Predictions of a model fitted to DFT for known or invented materials (not calculations).

Calculations on MnPd3Ru2 [Cmmm] with ML-r2SCAN meta-GGA yield a λ × ρ_0 of 11.7 ×10⁻¹⁶ Ω m².
Calculations on Ca4Sc9Zn2Au [Cm, #8] with ML-r2SCAN meta-GGA yield a λ × ρ_0 of 51.8 ×10⁻¹⁶ Ω m².